Machine-learning estimates, not calculations

estimated r2SCAN+rVV10 predicts that the MoGe2(100) (Pnma)/Ti(10-11) (P6_3/mmc) interface has an ideal work of separation of 4.03 J/m².